Output of a DFT surrogate for possibly hypothetical materials (not simulated directly):

compound; space group; case; functional; remark; result
Bi2Se3 monolayer supported on NiSi2 (110); -; -; ML-r2SCAN+rVV10; -; unrelaxed work of adhesion 0.42 J m⁻²
TaO2; Fm-3m; F_O center; ML-HSE06 hybrid DFT; further charges may be stable; (0/+1) thermodynamic transition level above the valence band edge 1.16 eV
Mg2TeSe; Pna2_1; -; ML-r2SCAN+rVV10; -; shear modulus 14.5 GPa
α-GaF3 (10-14) on MAX-phase Zr2InN (10-10); -; -; ML-r2SCAN+rVV10; this method failed a lab check; W_sep 1.75 J m⁻²